Estimates from a network trained on simulations for known or invented materials (not simulated directly)

[ML-HSE06 hybrid DFT] CaYbGe4 (F-43m): estimated band gap with SOC = 0.02 eV
[ML-r2SCAN meta-GGA] ZnZr5 (Cmmm): Pugh's ratio B/G = 2.70
[ML-r2SCAN meta-GGA] CuAg3Mg2 (R-3m): optical reflectivity R at 650 nm = 84.6 %
[ML-r2SCAN meta-GGA] In4TmY3 (P4/mmm): worst-axis resistivity scaling figure of merit ρ_0 × λ = 27.2 ×10⁻¹⁶ Ω m²